Surrogate-model predictions

alpha-quartz SiO2 (P3221), S on O's site next to Zn on Si's site by ML-DFT-HSE06 (remark: shallow levels aren't counted) => transition level above valence band (+2/+1) 1.7 eV
CdTe, As_{Te}-Ag_{Cd} pair by surrogate DFT-HSE06 (remark: shallow levels aren't counted) => transition level above valence band (0/-1) 0.62 eV
rutile (TiO2), Cl_{i}-Sn_{Ti} pair by surrogate DFT-HSE06 (remark: shallow levels aren't counted) => transition level above valence band (+1/0) 2.07 eV
4H-SiC (P63mc), P on Si's site next to Ta on Si's site by ML-estimated DFT-HSE06 (remark: shallow levels aren't counted) => transition level above valence band (+2/+1) 1.77 eV
polar orthorhombic HfO2 (Pca21), V_{Hf}-I_{O} pair by ML-DFT-HSE06 (remark: shallow levels aren't counted) => transition level above valence band (-1/-3) 2.53 eV
GaAs, W_{Ga}-Be_{Ga} pair by estimated DFT-HSE06 (remark: shallow levels aren't counted) => transition level above valence band (+2/+1) 0.4 eV
c-In2O3, K_{i}-S_{O} pair by surrogate DFT-HSE06 (remark: shallow levels aren't counted) => transition level above valence band (+3/+1) 1.24 eV
alpha-Al2O3, Al_{i}-As_{Al} pair by ML-estimated DFT-HSE06 (remark: shallow levels aren't counted) => transition level above valence band (-2/-3) 7.81 eV
cubic CeO2, Sc_{Ce}-C_{O} pair by ML-predicted DFT-HSE06 (remark: shallow levels aren't counted) => transition level above valence band (+3/+1) 2.45 eV
tetragonal SrTiO3 (I4/mcm), Al on Ti's site next to Mg on Ti's site by ML-DFT-HSE06 (remark: shallow levels aren't counted) => transition level above valence band (0/-1) 0.6 eV
MgO, V_{O}-C_{O} pair by surrogate DFT-HSE06 (remark: shallow levels aren't counted) => transition level above valence band (+1/0) 3.15 eV
monoclinic Ga2O3, Li_{i}-Nb_{Ga} pair by ML-predicted DFT-HSE06 (remark: shallow levels aren't counted) => transition level above valence band (+2/+1) 3.15 eV
monoclinic ordered Hf0.5Zr0.5O2 (Pc), Si_{Zr}-Mn_{Hf} pair, compositionally ordered alloy by ML-estimated DFT-HSE06 (remark: shallow levels aren't counted) => transition level above valence band (+3/+2) 0.68 eV
Si, Al_{Si}-Ag_{Si} pair by ML-estimated DFT-HSE06 (remark: shallow levels aren't counted) => transition level above valence band (0/-1) 0.62 eV
wurtzite BeO (P63mc), Na on Be's site next to P on O's site by ML-DFT-HSE06 (remark: shallow levels aren't counted) => transition level above valence band (+4/+3) 0.73 eV
monoclinic ZrO2 (P21/c), Si on O's site next to a vacancy of Zr by estimated DFT-HSE06 (remark: shallow levels aren't counted) => transition level above valence band (-2/-4) 4.14 eV
Ge, Ni_{i}-Ga_{Ge} pair by estimated DFT-HSE06 (remark: shallow levels aren't counted) => transition level above valence band (0/-1) 0.28 eV
rutile SnO2, V_{O}-Mg_{Sn} pair by ML-predicted DFT-HSE06 (remark: shallow levels aren't counted) => transition level above valence band (+1/0) 0.57 eV
AlN, Ni_{i}-C_{i} pair by ML-DFT-HSE06 (remark: shallow levels aren't counted) => transition level above valence band (+4/+3) 0.42 eV
zincblende Si0.5Ge0.5 (F-43m), Mn_{i}-Ga_{Ge} pair, compositionally ordered alloy by surrogate DFT-HSE06 (remark: shallow levels aren't counted) => transition level above valence band (+1/0) 0.59 eV
β-Si3N4 (P63/m), Al on Si's site next to interstitial Mn by ML-estimated DFT-HSE06 (remark: shallow levels aren't counted) => transition level above valence band (+2/+1) 0.78 eV